{"formula": "Ni2Si on AlGaN2(000-1)", "xc": "ML-DFT (r2SCAN)", "specific interface energy γ_i [J m⁻²]": 2.22}
{"formula": "LaIr2 on Si(111), with segregated Sb", "xc": "ML-DFT (r2SCAN)", "specific interface energy γ_i [J m⁻²]": -0.29}
{"formula": "ErAs/c-BN (110) contact", "xc": "ML-DFT (r2SCAN)", "specific interface energy γ_i [J m⁻²]": 3.25}
{"formula": "Ta on CdZnTe2(001)", "xc": "ML-DFT (r2SCAN)", "specific interface energy γ_i [J m⁻²]": 0.77}
{"formula": "CuS2/In2AsP (001) contact", "xc": "ML-DFT (r2SCAN)", "specific interface energy γ_i [J m⁻²]": -0.09}
{"formula": "HfGe/GaP (110) contact", "xc": "ML-DFT (r2SCAN)", "specific interface energy γ_i [J m⁻²]": 0.47}
{"formula": "YC2/diamond (111) contact", "xc": "ML-DFT (r2SCAN)", "specific interface energy γ_i [J m⁻²]": 2.89}
{"formula": "Nb3Ir on AlSb(001)", "xc": "ML-DFT (r2SCAN)", "specific interface energy γ_i [J m⁻²]": 0.93}
{"formula": "FeAl/CdTe (001) contact", "xc": "ML-DFT (r2SCAN)", "specific interface energy γ_i [J m⁻²]": 0.93}
{"formula": "ZrZn/AlGaSb2 (001) contact", "xc": "ML-DFT (r2SCAN)", "specific interface energy γ_i [J m⁻²]": 0.29}
{"formula": "HfNi2Ga/GaSb (001) contact", "xc": "ML-DFT (r2SCAN)", "specific interface energy γ_i [J m⁻²]": 0.71}
{"formula": "K/AlGaAs2 (110) contact", "xc": "ML-DFT (r2SCAN)", "specific interface energy γ_i [J m⁻²]": -0.19}
{"formula": "YRh2/GaP (001) contact", "xc": "ML-DFT (r2SCAN)", "specific interface energy γ_i [J m⁻²]": -0.08}
{"formula": "Hf5Sn3/AlGaN2 (10-10) contact", "xc": "ML-DFT (r2SCAN)", "specific interface energy γ_i [J m⁻²]": 0.19}
{"formula": "ScCu2Ga on BeTe(001)", "xc": "ML-DFT (r2SCAN)", "specific interface energy γ_i [J m⁻²]": -0.03}
{"formula": "Au3Zn/InAlP2 (001) contact", "xc": "ML-DFT (r2SCAN)", "specific interface energy γ_i [J m⁻²]": 0.47}
{"formula": "ErS on BeTe(001)", "xc": "ML-DFT (r2SCAN)", "specific interface energy γ_i [J m⁻²]": -0.24}
{"formula": "WC on Ge(001)", "xc": "ML-DFT (r2SCAN)", "specific interface energy γ_i [J m⁻²]": 2.68}
{"formula": "Au3In/ZnS (110) contact", "xc": "ML-DFT (r2SCAN)", "specific interface energy γ_i [J m⁻²]": 0.60}
{"formula": "CuSe2/ZnO (0001) contact", "xc": "ML-DFT (r2SCAN)", "specific interface energy γ_i [J m⁻²]": 1.00}
{"formula": "RuO2 on c-BN(001)", "xc": "ML-DFT (r2SCAN)", "specific interface energy γ_i [J m⁻²]": -1.60}
{"formula": "α-FeSi2/3C-SiC (001) contact", "xc": "ML-DFT (r2SCAN)", "specific interface energy γ_i [J m⁻²]": 2.02}
{"formula": "Hf2Si/AlGaN2 (0001) contact", "xc": "ML-DFT (r2SCAN)", "specific interface energy γ_i [J m⁻²]": -0.63}
{"formula": "Y3Si5 on 6H-SiC(0001)", "xc": "ML-DFT (r2SCAN)", "specific interface energy γ_i [J m⁻²]": 1.66}